About these data: all values are estimated by a machine-learned model of the named method and are neither calculated nor measured. Some random noise has been added.

Based on surrogate r2SCAN, the best-site segregation energy (interface minus semiconductor interior) for the Sb-on-Si substitution at the buried interface of NbC (rock salt)-covered Si(001) (remark: an idealized interface) is estimated at about -0.8 eV.
Entry for a single As atom replacing Ge at the boundary between Ge(111) and a film of C49-TiSi2 (remark: an idealized interface): surrogate r2SCAN segregation energy (energy change on moving the dopant from inside the semiconductor to its most stable interface site) = -2.1 eV.
Next is Ga occupying one Si site at the interface that SiGe(001) forms with Os (remark: an idealized interface), where surrogate r2SCAN puts the segregation energy per atom (most stable interface position minus a position inside the semiconductor) at -0.63 eV.
Going by surrogate r2SCAN, the interface segregation energy (lowest-energy interface site minus semiconductor bulk site) for the Ta2Si (CuAl2 type)/Si(001) heterointerface hosting a single H interstitial (remark: an idealized interface) should be -1.0 eV.
The bulk-to-interface transfer energy (dopant energy at the best interface site minus that in the semiconductor) that surrogate r2SCAN assigns to substitutional P at the interface between RhSi (FeSi type) and SiGe(110) (remark: an idealized interface) is -1.31 eV.
Modelling an interface between Mo3Ge and Ge(111) containing In on a host lattice site (remark: an idealized interface) with surrogate r2SCAN, one finds that the interface segregation energy (lowest-energy interface site minus semiconductor bulk site) is -0.99 eV.
The surrogate r2SCAN prediction for the interface segregation energy (lowest-energy interface site minus semiconductor bulk site) of the Se_Si substitutional defect placed at the ScIn3-on-Si(001) interface (remark: an idealized interface) is about -3.0 eV.
Within the surrogate r2SCAN approximation, the segregation energy (best interface site versus semiconductor bulk, negative values favour pile-up) for Te on the Si sublattice at the buried interface of LaIr5-covered Si(111) (remark: an idealized interface) takes the value -1.5 eV.
Surrogate r2SCAN predicts the segregation energy (best interface site versus semiconductor bulk, negative values favour pile-up) for S on a host lattice site at the Si(110) face beneath a layer of ZrC (remark: an idealized interface) to be -2.77 eV.
Note on an extra Fe atom between lattice sites sitting between the La0.6Al0.4O1.5 film and the Ge(001) surface (remark: an idealized interface; a learned potential made the glass): dopant segregation energy with surrogate r2SCAN is -1.7 eV.
For the Ag_i defect at the boundary between SiGe(001) and a film of ScAl3 (remark: an idealized interface), the segregation energy (negative when the best interface site is more stable than a site inside the semiconductor) expected from surrogate r2SCAN is -2.63 eV.
The surrogate r2SCAN data give the bulk-to-interface transfer energy (dopant energy at the best interface site minus that in the semiconductor) for TiAl on Ge(111) with an extra S atom between lattice sites at the interface (remark: an idealized interface) as -1.35 eV.
The surrogate r2SCAN number for the bulk-to-interface segregation energy of an extra vanadium atom between lattice sites at the buried interface of ScTaO4-covered Si(001) (remark: an idealized interface; a learned potential made the glass) is -1.38 eV.
In the surrogate r2SCAN description of a single Hf interstitial at the interface that Si(001) forms with Sb (remark: an idealized interface), the dopant segregation energy is -1.20 eV.
